Crystal; Theory; Remark; Result
Os(0001) on LaInO3(001) (orthorhombic perovskite structure); ML-r²SCAN+rVV10; this method failed a lab check; work of separation 2.2 J/m²
amorphous SiO2/HfO2 stack with an oxide layer whose cations are 75% vanadium and 25% indium; ML-DFT (r2SCAN); "a learned potential made the glass; this method failed a lab check; the HfO2 is largely crystalline"; threshold shift -0.18 V